AlV₁₇PdO₄ (space group P3̄m1, #164) by ML-r2SCAN meta-GGA → shear elastic modulus 102 GPa
Cs₂Cd₃IrCl₁₂ (space group P6̄2m, #189) by ML-r2SCAN+rVV10 → shear elastic modulus 9 GPa
La₅Ag₂Sb (space group I4/mcm, #140) by ML-r2SCAN+D4 → shear elastic modulus 15 GPa
LiBa₄Ge₂ON₅ (space group P1̄, #2) by ML-DFT (PBEsol) → shear elastic modulus 27 GPa